amorphous BMgSiOxNy (B:Mg:Si = 60:22:18, O:N = 50:50); ML-r2SCAN with HSE06's shift (remark: a learned potential made the glass; this method failed a lab check); estimated optical band gap Eg from the Tauc plot 4.97 eV